In place of calculations or measurements, all entries below give a machine-learned model's estimate of what the named method would yield. Some random noise has been added.

If ML-estimated r2SCAN is used for Mg substituting for Si located at the SiGe(001)/BeCu (relaxed from COD 9008807) boundary (remark: an idealized interface), the resulting energy of segregation (dopant at the optimal interface site minus dopant in the semiconductor) is about -1.4 eV.
Next is C substituting for Si at the plane of contact between PtTe$_2$ (relaxed from COD 1537197) and Si(110) (remark: an idealized interface), where ML-estimated r2SCAN puts the interfacial dopant segregation energy at about 0.6 eV.
Within the ML-estimated r2SCAN approximation, the segregation energy (best interface site versus semiconductor bulk, negative values favour pile-up) for an interstitial C atom located at the Ge(110)/IrGe (MnP type) boundary (remark: an idealized interface) takes the value -2.5 eV.
With ML-estimated r2SCAN, the dopant segregation energy (best interface site relative to the semiconductor interior, negative if the interface is preferred) for IrGe on Ge(110) with a single In atom replacing Ge at the interface (remark: an idealized interface) is about -1.08 eV.
Checked the ML-estimated r2SCAN energy of segregation (dopant at the optimal interface site minus dopant in the semiconductor) for substitutional Ga on the Ge site where La$_2$O$_3$ meets Ge(001) (remark: an idealized interface; a learned potential made the glass) and got -0.1 eV.
Next is the Zn_i defect at the Si(001) face beneath a layer of ScCu (remark: an idealized interface), where ML-estimated r2SCAN puts the segregation energy (minimum dopant energy over interface sites minus its energy within the semiconductor) at -2.0 eV.
The table lists the ML-estimated r2SCAN segregation energy (energy change on moving the dopant from inside the semiconductor to its most stable interface site) for an interface between PtGe$_2$ and Ge(001) containing interstitial C (remark: an idealized interface) as -2.5 eV.
The short answer is that the ML-estimated r2SCAN best-site segregation energy (interface minus semiconductor interior) for an interstitial Cl atom at the Re/Si(001) interface (remark: an idealized interface) is -3.2 eV.
According to ML-estimated r2SCAN, the segregation energy (dopant energy at the best interface site minus that inside the semiconductor) for the Au/Ge(110) interface with one Be atom in place of a host Ge atom (remark: an idealized interface) equals -1.3 eV.
For the VCoSi/Si(111) heterointerface hosting Sn substituting for Si (remark: an idealized interface), the ML-estimated r2SCAN interface segregation energy (referenced to the dopant inside the semiconductor, negative if the best interface site attracts it) is -0.1 eV.
